Estimated by a model fitted to DFT

Calculations on a defect pair of a Zr dopant on a Si site and a Cd dopant on a Si site (ZrSi–CdSi) in alpha-quartz silicon(IV) oxide (P3221, no. 154) with estimated HSE06 hybrid DFT yield an association energy (neutral defects, isolated defects minus complex) of 0.88 eV.

With ML-predicted HSE06 hybrid DFT, we obtain for a defect pair of the F interstitial and a Mg dopant on a Ga site (F_{i}–Mg_{Ga}) in zinc-blende gallium monoarsenide (F-43m, no. 216) an association energy (Mg_{Ga}′ + F_{i}^{•} → (Mg_{Ga}–F_{i})^{×}, isolated defects minus complex) of 0.72 eV.

With ML-estimated HSE06 hybrid DFT, we obtain for a defect pair of a Si dopant on a Ti site and antisite O on the Sr sublattice (SiTi–OSr) in antiferrodistortive strontium titanium oxide an association energy (O_{Sr}^{•} + Si_{Ti}^{×} → (O_{Sr}–Si_{Ti})^{•}, isolated defects minus complex) of 0.19 eV.

Calculations on B on Al's site next to interstitial Fe in zinc-blende AlAs (F-43m) with ML-estimated HSE06 hybrid DFT yield an association energy (B_{Al}^{×} + Fe_{i}^{×} → (B_{Al}–Fe_{i})^{×}, isolated defects minus complex) of 0.17 eV.